Task: estimate the ML-DFT (r2SCAN) result for Mg21Ti14Cu8NiPt2 (space group Aea2).
Answer: magnetization 0.008 T

Task: estimate the ML-r2SCAN+rVV10 result for YCo2P3 (space group Pmmn).
Answer: magnetization 0.099 T

Q: What does ML-DFT (r2SCAN) give for Al₆CuMnO (space group F-43m)?
A: The magnetization is 0.070 T.

Q: What does ML-DFT (r2SCAN) give for CoRh₂ (space group Cmcm)?
A: The magnetization is 0.883 T.